Machine-learning estimates (not first-principles results):

Crystal  Space group  System  Functional  Remark  Change of the net moment by a vacancy [μB]
Pd5S4  P2_1/c  neutral sulfur vacancy (V(S))  ML-r2SCAN  -  0.00
Ga2MgSiN4  I-42m  neutral nitrogen vacancy (V(N))  ML-r2SCAN  -  1.02
PaCe2Ca3N6  C2/m  neutral nitrogen vacancy (V(N))  ML-r2SCAN  -  0.81
AgGdP4O12  P2_1/c  neutral silver vacancy (V(Ag))  ML-PBEsol  -  0.51
Hf2LiN3  P-3m1  neutral nitrogen vacancy (V(N))  ML-PBEsol  -  0.00
Cr3Co6SiSn2  Fm-3m  neutral silicon vacancy (V(Si))  ML-r2SCAN  -  -0.52
AgCdAlAs4Se13  C222_1  neutral selenium vacancy (V(Se))  ML-r2SCAN+rVV10  -  0.00
Sc6Sb5S  C2/m  neutral scandium vacancy (V(Sc))  ML-r2SCAN+rVV10  -  0.00
ZrSc2N3  P-3m1  neutral nitrogen vacancy (V(N))  ML-r2SCAN  -  0.00
InSiS3  P-31m  neutral sulfur vacancy (V(S))  ML-r2SCAN+rVV10  -  0.00
Cr4AsSe3  I4/mmm  neutral chromium vacancy (V(Cr))  ML-r2SCAN+rVV10  -  -3.28
CuAg2SbS4  Amm2  neutral copper vacancy (V(Cu))  ML-r2SCAN+rVV10  -  0.00
hafnium ditelluride  C2  neutral tellurium vacancy (V(Te))  ML-r2SCAN  -  0.00
Hg2PbCs2Te4  C2/m  neutral mercury vacancy (V(Hg))  ML-r2SCAN+rVV10  -  0.00
RhTaB2  Pnma  neutral tantalum vacancy (V(Ta))  ML-r2SCAN  -  0.00
Mn4FeIn7N12  P4mm  neutral N vacancy  ML-r2SCAN  -  0.06
CaYb4W2CO15  Cmmm  neutral O vacancy  ML-r2SCAN  -  0.04
Sn2Tm3LaTe2  R-3m  neutral tellurium vacancy (V(Te))  ML-r2SCAN+rVV10  4f moments left out  0.00
BiSrAs2  C2/m  neutral bismuth vacancy (V(Bi))  ML-r2SCAN+rVV10  -  0.00
Y2SrBaS5  Pbam  neutral barium vacancy (V(Ba))  ML-r2SCAN+rVV10  -  0.02
Zr3N2  R-3c  neutral nitrogen vacancy (V(N))  ML-r2SCAN  -  0.00
CaPdGa2Si  Cmcm  neutral Si vacancy  ML-r2SCAN  -  0.00
K3AsSe4  Pnma  neutral Se vacancy  ML-r2SCAN  -  0.00
AlTe2S  R-3m  neutral sulfur vacancy (V(S))  ML-HSE06  -  0.00